ML-DFT (r2SCAN) predicts that the (010) surface of AgTaMoS4 (Cmcm) has a specific surface energy of 0.4 J/m2. ML-DFT (r2SCAN) predicts that a-SiO₂/(Na,V)Ox/a-HfO₂ (Na:V = 50:50 in the interlayer) (remark: a learned potential made the glass; this method failed a lab check; the HfO2 is largely crystalline) has a Vt shift of -1.10 V. ML-DFT (r2SCAN) gives Au in Cu at 800 K a Gibbs free energy of grain boundary segregation of -0.3 eV. ML-r2SCAN with HSE06 band edges predicts that interstitial Cu in TiSn3O8 (Immm) (in the growth that favours it most) (remark: further charges may be stable) has a defect formation energy at mid-gap of 1.2 eV.